Surrogate-model predictions

At the ML-predicted r2SCAN level, mobile interstitial N with charge -3 in monoclinic HfO2 shows a hopping barrier for long-range diffusion of 2.35 eV.
According to ML-predicted HSE06, the nearest-neighbour pair of Si substituting for C and a single Ag atom replacing Si in 4H-SiC (space group P63mc) has a Fermi-level-dependent binding energy at the conduction band's bottom of 0.05 eV.